- C9H10BF3As3P (space group P21): ML-r²SCAN + spin-orbit coupling energy separation of the spin-split valence bands 3.5 meV
- Cs2(VO2)(VO3) (space group Ima2): ML-r²SCAN non-SOC r2SCAN band gap 1.2 eV